According to ML-r²SCAN+rVV10, LiInP8S3 (Pbam) has a vl of 4.10 km s⁻¹.

According to ML-DFT (r2SCAN), PdAg2Sr2RaO6 (P4/mmm) has a vl of 4.54 km s⁻¹.

According to ML-DFT (r2SCAN), Ta2RuZn3 (P63/mmc) has a vl of 5.00 km s⁻¹.

At the ML-DFT (r2SCAN) level, the calcium aluminum nitride Ca4Al2N (C2/m) shows a vl of 6.17 km s⁻¹.

According to ML-r²SCAN+rVV10, the silver aluminum selenide Ag3AlSe4 (P-43m) has a vl of 3.26 km s⁻¹.

At the ML-DFT (r2SCAN) level, the magnesium nickel platinum oxide MgNiPtO6 (I-4) shows a vl of 5.81 km s⁻¹.

According to ML-r²SCAN+rVV10, the yttrium aluminum antimonide YAl2Sb3 (I4/mmm) has a vl of 4.20 km s⁻¹.

At the ML-DFT (r2SCAN) level, TiAu2Al5 intermetallic (Pmma) shows a vl of 5.25 km s⁻¹.

At the ML-DFT (r2SCAN) level, BaLa3Ag4 intermetallic (Pm) shows a vl of 2.96 km s⁻¹.

According to ML-DFT (r2SCAN), the thulium palladium arsenide TmPd5As (P4/mmm) has a vl of 4.49 km s⁻¹.

According to ML-DFT (r2SCAN), the calcium hafnium antimonide CaHfSb (I4/mmm) has a vl of 3.95 km s⁻¹.

According to ML-DFT (r2SCAN), BaClCuZn (R3m) has a vl of 3.42 km s⁻¹.

At the ML-DFT (r2SCAN) level, ThCu5In intermetallic (Pnma) shows a vl of 4.30 km s⁻¹.

According to ML-DFT (r2SCAN), the scandium ruthenium aluminum arsenide Sc3Ru3AlAs2 (P-62m) has a vl of 6.31 km s⁻¹.

According to ML-r²SCAN+U, the lanthanum titanium oxide LaTi19O34 (P-1) has a vl of 7.94 km s⁻¹.

At the ML-r²SCAN+rVV10 level, the thallium vanadium rhodium sulfide Tl6V3RhS11 (C222_1) shows a vl of 2.62 km s⁻¹.

According to ML-DFT (r2SCAN), DyAgRhPb intermetallic (P-62m) has a vl of 3.50 km s⁻¹.

At the ML-r²SCAN+rVV10 level, the calcium gold fluoride CaAu2F12 (P1) shows a vl of 2.31 km s⁻¹.

According to ML-DFT (r2SCAN), LaRh6Ga4 intermetallic (Pm) has a vl of 5.00 km s⁻¹.

According to ML-DFT (r2SCAN), Hf4Zr4Co5H3Au (P3m1) has a vl of 4.68 km s⁻¹.

According to ML-DFT (r2SCAN), NiGa3 intermetallic (Cmcm) has a vl of 4.71 km s⁻¹.

According to ML-DFT (r2SCAN), Zr6C2ON3 (C2/m) has a vl of 7.98 km s⁻¹.

According to ML-DFT (r2SCAN), ZrAl2Ga3 intermetallic (P6/mmm) has a vl of 5.02 km s⁻¹.

At the ML-DFT (r2SCAN) level, NbRuRhGa intermetallic (I-4m2) shows a vl of 5.91 km s⁻¹.